Estimated by a model fitted to DFT

Within ML-predicted r2SCAN+rVV10, a film of FeNi3(100) on ZnP2(001) (remark: this method failed a lab check: work of separation) is found to have a work of separation of 2.85 J/m². Within ML-predicted r2SCAN+rVV10, I4/mmm Pt2Si(112) on P21/c XeF4(10-2) (remark: this method failed a lab check: work of separation) is found to have a work of separation of 2.34 J/m². a film of YGe(010) on CdTe(100) was studied in ML-predicted r2SCAN+rVV10 (remark: this method failed a lab check: work of separation), where its work of separation equals 1.14 J/m². a film of NbB(010) on LaMg(100) was studied in ML-predicted r2SCAN+rVV10, where its work of separation equals 2.72 J/m². Fm-3m Pb(100) on R-3m TlErS2(0001) was studied in ML-predicted r2SCAN+rVV10 (remark: this method failed a lab check: work of separation), where its work of separation equals 0.3 J/m². Within ML-predicted r2SCAN+rVV10, a film of TiH2(101) on Ni2B(110) is found to have a work of separation of 3.23 J/m². a film of ZrAl3(001) on SrSnO3(001) was studied in ML-predicted r2SCAN+rVV10 (remark: this method failed a lab check: work of separation), where its work of separation equals 2.82 J/m². Within ML-predicted r2SCAN+rVV10, a film of V2GaC(0001) on K(100) is found to have a work of separation of 0.89 J/m². Within ML-predicted r2SCAN+rVV10, the Ti(0001)/C40-type VSi2(0001) interface (remark: this method has passed no lab check, and failed one on pairs that react) is found to have a work of separation of 4.67 J/m². a film of CuAu3(111) on Bi4Se3(0001) was studied in ML-predicted r2SCAN+rVV10, where its work of separation equals 0.99 J/m². Within ML-predicted r2SCAN+rVV10, a film of Cr3C(010) on NiSi(001) is found to have a work of separation of 5 J/m². Within ML-predicted r2SCAN+rVV10, CuZn(110) on TaB(101) (CrB structure) (remark: this method has passed no lab check, and failed one on pairs that react) is found to have a work of separation of 3.34 J/m². Within ML-predicted r2SCAN+rVV10, a film of monoclinic HfZrO4(001) [ferroelectric hafnia (100)] on CsCuO(100) is found to have a work of separation of 1.11 J/m². Within ML-predicted r2SCAN+rVV10, the Li(110)/TiSi-terminated Mn5Si3-type Ti5Si3(10−11) interface (remark: this method has passed no lab check, and failed one on pairs that react) is found to have a work of separation of 1.94 J/m². a film of V2C(111) on AgInO2(01-12) was studied in ML-predicted r2SCAN+rVV10 (remark: this method failed a lab check: work of separation), where its work of separation equals 2.94 J/m². a film of HgIn(10-14) on LaGa2(10-12) was studied in ML-predicted r2SCAN+rVV10, where its work of separation equals 1.89 J/m². Within ML-predicted r2SCAN+rVV10, the Ir(111)/niobium monoxide-type NbO(110) interface (remark: this method has passed no lab check, and failed one on pairs that react) is found to have a work of separation of 3.74 J/m². P4/nmm TaMoN(001) on R-3c Zr3O(11-23) was studied in ML-predicted r2SCAN+rVV10, where its work of separation equals 3.09 J/m². Within ML-predicted r2SCAN+rVV10, a film of LaOF(100) on ZnGeAs2(101) is found to have a work of separation of 0.82 J/m². a film of Na2Se(111) on TlBiS2(0001) was studied in ML-predicted r2SCAN+rVV10, where its work of separation equals 0.3 J/m². a film of ZrH2(101) on BiO2(100) was studied in ML-predicted r2SCAN+rVV10 (remark: this method failed a lab check: work of separation), where its work of separation equals 2.53 J/m². Within ML-predicted r2SCAN+rVV10, a film of Mo2GaC(0001) on hexagonal CdS(0001)A (remark: this method failed a lab check: work of separation) is found to have a work of separation of 2.65 J/m². Within ML-predicted r2SCAN+rVV10, the La(001)/berlinite-type GaPO4(01−12) interface (remark: this method failed a lab check: a work of adhesion's change between two substrates) is found to have a work of separation of 2.24 J/m². Within ML-predicted r2SCAN+rVV10, a film of LaRu2(111) on BiOCl(001) (remark: this method failed a lab check: work of separation) is found to have a work of separation of 0.92 J/m². a film of W2C(101) on CuNbO3(110) was studied in ML-predicted r2SCAN+rVV10 (remark: this method failed a lab check: work of separation), where its work of separation equals 2.74 J/m². Within ML-predicted r2SCAN+rVV10, a film of Na(110) on InGaO3(10-10) (remark: this method failed a lab check: work of separation) is found to have a work of separation of 1.5 J/m². Within ML-predicted r2SCAN+rVV10, Pm-3m TmMg(110) on Pm-3m ThRh3(100) is found to have a work of separation of 4.31 J/m². a film of Mg(10-11) on Cu2SiS3(010) was studied in ML-predicted r2SCAN+rVV10 (remark: this method failed a lab check: work of separation), where its work of separation equals 1.27 J/m². a film of IrO2(101) on MnO2(100) was studied in ML-predicted r2SCAN+rVV10 (remark: this method failed a lab check: work of separation), where its work of separation equals 3.44 J/m². a film of TaN(10-10) (P-6m2) on LaInO3(100) was studied in ML-predicted r2SCAN+rVV10 (remark: this method failed a lab check: work of separation), where its work of separation equals 1.58 J/m². Fm-3m HgPo(100) on P6/mmm VB2(10-12) was studied in ML-predicted r2SCAN+rVV10, where its work of separation equals 2.2 J/m². Within ML-predicted r2SCAN+rVV10, a film of Mo2N(100) on LaRh2(110) is found to have a work of separation of 3.19 J/m².